Surrogate-model predictions

ML-estimated r2SCAN+rVV10 gives PtCoO2(01-12) [R-3m] on RuB2(001) [Pmmn] a work of separation per unit area of 2.4 J/m2.
ML-estimated r2SCAN+rVV10 predicts that Cu(100) [Fm-3m] on MoP(10-11) [P-6m2] has a work of separation per unit area of 3.3 J/m2.
ML-estimated r2SCAN+rVV10 gives LiGaO2(100) (β-NaFeO2 structure) with a Na(110) overlayer (remark: this method failed a lab check: a work of adhesion's change between two substrates) an interface separation energy of 1.5 J/m2.
ML-estimated r2SCAN+rVV10 gives BaAg2(011) [Imma] on AgScO2(0001) [R-3m] (remark: this method failed a lab check: work of separation) a work of separation per unit area of 2.6 J/m2.
ML-estimated r2SCAN+rVV10 gives P6/mmm LaZn5(0001) on C2/c SnNb2O6(100) (remark: this method failed a lab check: work of separation) a work of separation per unit area of 1.3 J/m2.
ML-estimated r2SCAN+rVV10 gives MnAs(10-10) [P6_3/mmc] on Th(111) [Fm-3m] a work of separation per unit area of 2.5 J/m2.
ML-estimated r2SCAN+rVV10 gives IrSi(010) [Pnma] on HoTl(111) [Pm-3m] a work of separation per unit area of 2.9 J/m2.
ML-estimated r2SCAN+rVV10 gives Hf2Si(101) [I4/mcm] on W(100) [Im-3m] a work of separation per unit area of 5.3 J/m2.